formula; symmetry; case; method; remark; result
MoB on AlGaN2(0001); -; -; ML-r²SCAN; -; interfacial energy σ 2.2 J/m²
ZrNiSn; F-43m, no. 216; point defect Ga_Sn; ML-r2SCAN with HSE06 band edges; further charges may be stable; (0/-) thermodynamic transition level above the valence band edge 0.0 eV
amorphous P20As5Ge6Te69; -; -; ML-r2SCAN+rVV10; a learned potential made the glass; Young's modulus 20 GPa
ScGe (010) (Cmcm)/Pd20Te7 (11-20) (R-3) stack; -; -; ML-r2SCAN+rVV10; this method failed a lab check; ideal work of separation 2.7 J/m²
Sr16MnIn3; R-3m, no. 166; (0001) slab; ML-r²SCAN; -; r2SCAN Ead(NH3) -0.8 eV
BaCu3Hf4O12; Im-3, no. 204; -; ML-r2SCAN+U; -; formation enthalpy -2.9 eV/atom
BaTiO3 (100) (P4mm) grown on SrMg2As2 (0001) (P-3m1), fit 2; -; -; ML-r2SCAN+rVV10 with HSE06 band edges; -; ΔEv (BaTiO3 relative to SrMg2As2) -2.9 eV
CaMgSiO4·H2O; Cc, no. 9; -; ML-GGA-PBEsol; -; bulk modulus B 96 GPa